According to ML-r²SCAN+rVV10, BeH3SI3 (Pm) has an atomization energy per atom of 2.7 eV per atom.

At the ML-r²SCAN+rVV10 level, AsSbSn (P4/nmm, tetragonal) shows an atomization energy per atom of 3.1 eV per atom.

According to ML-r2SCAN, Sb2TiV (P63/mmc, hexagonal) has an atomization energy per atom of 4.0 eV per atom.

At the ML-r2SCAN level, B4Bi2Ni2V (I4/mmm, tetragonal) shows an atomization energy per atom of 5.0 eV per atom.

According to ML-r2SCAN, Sc16GaP7Se32 (P-43m) has an atomization energy per atom of 4.4 eV per atom.

At the ML-r²SCAN+rVV10 level, Ag9Br7F2O (P213, cubic) shows an atomization energy per atom of 2.8 eV per atom.

At the ML-r2SCAN level, Ca2Mn3Si5 (Ibam, orthorhombic) shows an atomization energy per atom of 4.1 eV per atom.

At the ML-r2SCAN level, DyIn12Pd12Sr (Immm, orthorhombic) shows an atomization energy per atom of 3.9 eV per atom.

According to ML-r2SCAN, Ca2Rh3AgGe4 (P-4m2) has an atomization energy per atom of 4.5 eV per atom.

At the ML-r²SCAN+rVV10 level, Ge3OZn4 (R-3m, rhombohedral) shows an atomization energy per atom of 2.9 eV per atom.

At the ML-r2SCAN level, BCa2F8K (Cc, monoclinic) shows an atomization energy per atom of 5.2 eV per atom.

According to ML-r2SCAN, BiCa2Sn3Y4 (Imm2, orthorhombic) has an atomization energy per atom of 4.1 eV per atom.

According to ML-r2SCAN, CdPbRh2O6 (I4mm) has an atomization energy per atom of 4.2 eV per atom.

According to ML-r2SCAN, AuCuInV (F-43m, cubic) has an atomization energy per atom of 3.6 eV per atom.

According to ML-r2SCAN, AuInO4Zn2 (R-3m, rhombohedral) has an atomization energy per atom of 3.8 eV per atom.

According to ML-r2SCAN, Ge8Li5Ru8Se8 (I4/mmm, tetragonal) has an atomization energy per atom of 4.3 eV per atom.